ML-DFT-r2SCAN predicts that YAg in contact with Si(110), with Ca segregation has an interfacial energy of -0.34 J m-2.

ML-DFT-r2SCAN predicts that WGe2 in contact with CdSe(000-1) has an interfacial energy of 1.27 J m-2.